| Formula | Space group | Theory | Total magnetic moment per atom [μ_B/atom] |
|---|---|---|---|
| Ni3CoSb8 | R-3 | ML-DFT (r2SCAN) | 0.000 |